Learned estimates of DFT results for real and hypothetical materials (not calculations)

ML-r2SCAN predicts that the (001) surface of Mn4PdS8 (C2/m) has an electron work function of 5.28 eV.
ML-r2SCAN gives orthorhombic As1 Au1 Pt1 S2 (Cmc21, #36) a static dielectric constant κ of 19.1.
ML-r2SCAN, quasi-harmonic to first order gives tetragonal Pt8 Ti1 (I4/mmm, #139) an α_V/3 at 300 K (r2SCAN) of 8.9 10⁻⁶/K.
ML-r2SCAN with HSE06 band edges gives a N dopant on an O site (N_O) in orthorhombic O6 P2 Pt1 (Pmna, #53) (remark: further charges may be stable) an acceptor level (0/-) above E_v of 1.38 eV.
ML-r2SCAN gives SrNpN3 (P3m1) a direction-averaged phonon thermal conductivity of the isotopically pure crystal at 300 K from the Boltzmann transport equation with r2SCAN of 7.9 W/(m·K).
ML-r2SCAN+rVV10 gives monoclinic Br6 Ta1 Tl2 (P21/c, #14) a formation enthalpy of -1.03 eV/atom.
ML-r2SCAN+rVV10 predicts that trigonal Hg1 P3 Si21 Zn3 (P-31m, #162) has an electron band mass of 0.37 mₑ.
ML-r2SCAN predicts that the Si–Al antisite pair in hexagonal Al9 Mn3 Si1 (P63/mmc, #194) (charge: 0) has a swap energy ΔE_swap for two nearby atoms of 0.30 eV.
ML-r2SCAN gives TaGa2As3O13 (P-1) a hole mass of 5.9 mₑ.
ML-r2SCAN gives amorphous Ti98H2 at 2.312 g/cm³ (remark: a learned potential made the glass) a total dielectric constant (electronic + ionic) of 16.0.
ML-r2SCAN+rVV10 predicts that the (01-12) surface of ZnAlPSe (R3m) has a valence band maximum below the vacuum level of 5.98 eV.
ML-r2SCAN predicts that the crystalline NbRu/amorphous SiO2 interface (remark: a learned potential made the glass) has an unrelaxed interfacial separation energy per unit area of 2.13 J m-2.
ML-r2SCAN gives monoclinic S1 Sn2 Y8 (C2/m, #12) a bare plasma frequency ω_pl of 1.79 eV.
ML-r2SCAN+rVV10 gives the (0 0 1) facet of monoclinic Be2 P3 Sb1 Si2 (C2, #5) a surface energy σ of 1.22 J m-2.
ML-r2SCAN predicts that the interface between Lu5Si3 and Si(100), with interfacial Y has a specific interface energy γ_i of 0.60 J m-2.
ML-r2SCAN+rVV10 predicts that amorphous Te89Co11 oxide (remark: a learned potential made the glass) has a density (d) of 5.55 g/cm^3.